{"compound": "BiAlxSc1−xO3 (x = 0.25)/KTaxNb1−xO3 (x = 0.25) heterojunction, (001) orientation, at the in-plane lattice constant of BaSnO3", "method": "an ML model of a dielectric-dependent hybrid+SOC", "remark": "this method failed a lab check", "valence-band offset (first layer minus the second layer) [eV]": 0.38}
{"compound": "HfTiAs₂Sn₂", "space_group": "Pm, #6", "method": "ML-r2SCAN meta-GGA", "enthalpy of formation [eV atom⁻¹]": -0.58}
{"compound": "amorphous Mo56B22Zr22 oxide", "method": "ML-r²SCAN+rVV10", "remark": "a learned potential made the glass", "ρ [g/cc]": 4.40}
{"compound": "Sr₂CaAg₃Sb₃", "space_group": "P6̄2m, #189", "method": "ML-r2SCAN meta-GGA", "enthalpy of formation [eV atom⁻¹]": -0.83}
{"compound": "junction between β-Al₀.₅In₀.₂₅Ga₁.₂₅O₃ and β-(AlₓGa₁₋ₓ)₂O₃ (x = 0.75) grown on β-In₀.₂₅Ga₁.₇₅O₃(010)", "method": "an ML model of a dielectric-dependent hybrid+SOC", "remark": "this method failed a lab check", "conduction-band offset (second layer minus the first layer) [eV]": 1.14}
{"compound": "LiPr₂Sc₂PdAu₂", "space_group": "Pm, #6", "method": "ML-r2SCAN meta-GGA", "remark": "4f levels left out", "predicted Eg [eV]": 0.00}
{"compound": "AuIn2 on β-Ga2O3(-201)", "method": "ML-r²SCAN with HSE06 band edges", "remark": "this method failed a lab check", "electron Schottky barrier [eV]": 0.50}
{"compound": "Ga(010)–1L h-BN interface", "method": "ML-r²SCAN+rVV10 with HSE06 band edges", "remark": "this method failed a lab check", "electron Schottky barrier [eV]": 3.26}
{"compound": "(110)-oriented Sr₇SnP₂N₄ surface", "space_group": "C2/c, #15", "method": "ML-r2SCAN meta-GGA", "ionization energy [eV]": 2.43}
{"compound": "DyTa₃N₂", "space_group": "P3̄m1, #164", "method": "ML-r2SCAN meta-GGA", "remark": "4f levels left out", "predicted Eg [eV]": 0.00}
{"compound": "amorphous Al60B30Na7Sr3 oxide", "method": "ML-r2SCAN meta-GGA", "remark": "a learned potential made the glass", "zero-frequency dielectric constant": 6.86}
{"compound": "HfAs2", "space_group": "Cmcm", "system": "(021) surface", "method": "ML-r2SCAN meta-GGA", "r2SCAN-calculated hydrogen adsorption energy ΔE_H [eV]": -0.10}
{"compound": "Re(0001) on top of TiO2-terminated SrTiO₃(001) (cubic perovskite structure)", "method": "ML-r²SCAN+rVV10 with HSE06 band edges", "electron Schottky barrier [eV]": 0.29}
{"compound": "(012)-oriented Ca₂ZnPN surface", "space_group": "P2₁/m, #11", "method": "ML-r²SCAN+rVV10", "ionization energy [eV]": 3.82}
{"compound": "LaGaSb₂", "space_group": "P2/m, #10", "method": "ML-r²SCAN+rVV10", "predicted Eg [eV]": 0.00}
{"compound": "Zr₂Ag deposited on F-terminated diamond(110)", "method": "ML-r2SCAN meta-GGA", "interfacial energy [J m-2]": -4.30}
{"compound": "NaTi₃N₅", "space_group": "Cmcm, #63", "method": "ML-r2SCAN meta-GGA", "predicted Eg [eV]": 0.00}
{"compound": "Y3Mg4Si4", "space_group": "Immm", "method": "ML-r2SCAN meta-GGA", "enthalpy of formation [eV atom⁻¹]": -0.52}
{"compound": "(0001)-oriented Fr₃Ag₃As₂ surface", "space_group": "R3̄m, #166", "system": "from the bulk band edges", "method": "ML-r²SCAN+rVV10", "ionization energy [eV]": 2.54}
{"compound": "Ag₂SbGaSe₄", "space_group": "I4̄2m, #121", "system": "300 K", "method": "ML-r2SCAN meta-GGA", "isotopically pure κph [W m⁻¹ K⁻¹]": 0.54}
{"compound": "Au(100)–1L Bi₂Se₃ interface", "method": "ML-r²SCAN+rVV10 with HSE06 band edges", "remark": "this method failed a lab check", "electron Schottky barrier [eV]": -0.71}
{"compound": "bilayer In2S5", "method": "ML-r²SCAN+rVV10", "remark": "this method failed a lab check", "ideal work of separation [J m-2]": 0.380}
{"compound": "triclinic MoO₃·H₂O", "method": "ML-r²SCAN+rVV10", "electron effective mass [m_0]": 4.9}
{"compound": "film of Fd3̄m LuIr₂(111) on P2/c YTaO₄(010)", "method": "ML-r²SCAN+rVV10 with HSE06 band edges", "remark": "this method failed a lab check", "electron Schottky barrier [eV]": 1.05}